These calculated values have been blurred a little, so none is exact.

Property: migration barrier (within the (0 0 1) plane); system: O-vacancy-assisted migration of O-site Cl in tetragonal tin(II) oxide (P4/nmm, #129, 3+ charge state) (remark: The lowest form's or the saddle's largest moves, in the smaller cell and then in HSE06, add up to over 0.8 Å, so HSE06's value is less sure); approximate HSE06 value: about 1.61 eV.
The short answer is that the approximate r²SCAN migration barrier (within the (1 0 0) plane) for C_i migration in monoclinic zirconium(IV) oxide (P2_1/c, #14, 2- charge state) is 2.00 eV.
Within approximate r²SCAN, the migration barrier (along [0 0 1]) for Zr_i migration in α-quartz silicon(IV) oxide (P3_221, #154, 2+ charge state, unpaired electrons: 2) comes to about 0.2 eV.
Next is Cl_i migration in hexagonal boron nitride (P6_3/mmc, #194, 1- charge state), where approximate r²SCAN puts the migration barrier (within the (0 0 1) plane) at about 0.5 eV.
The approximate r²SCAN number for the migration barrier (in all three dimensions) of F migration by the interstitial mechanism in Co (P63/mmc, hcp) is about 0.03 eV.
The approximate HSE06 data give the migration barrier (along [0 1 0]) for S_i migration in θ-aluminum(III) oxide (C2/m, #12, 2- charge state) as about 1.03 eV.
At the approximate HSE06 level, the migration barrier (within the (0 0 1) plane) for H migration by the interstitial mechanism in GaN (P63mc, wurtzite, charge +1) is 1.29 eV.
Based on approximate HSE06, the migration barrier (within the (1 0 0) plane) for Li_i migration in monoclinic zirconium(IV) oxide (P2_1/c, #14, 1+ charge state) is estimated at 0.53 eV.
For the migration barrier (within the (1 0 0) plane) of Co_i migration in monoclinic zirconium(IV) oxide (P2_1/c, #14, 3+ charge state, unpaired electrons: 2) (remark: If the spin changes on the way, to 4 unpaired electrons, the barrier in r2SCAN could be as low as 2.93 eV), approximate HSE06 yields about 2.7 eV.
We report the approximate HSE06 migration barrier (within the (0 0 1) plane) for Zn migration by the interstitial mechanism in SnO (P4/nmm, tetragonal, charge +2) as about 0.41 eV.
Turning to Cu_i migration in β-gallium sesquioxide (C2/m, #12, 2+ charge state, unpaired electrons: 1), the approximate r²SCAN migration barrier (along [0 1 0]) amounts to 0.71 eV.
Turning to Ca_i migration in zinc monoxide (2+ charge state) (remark: In r2SCAN a form with the displaced host atom further from the guest, or the host further rearranged, lies up to 0.3 eV below the lowest compact form), the approximate r²SCAN migration barrier (within the (0 0 1) plane) amounts to about 0.33 eV.
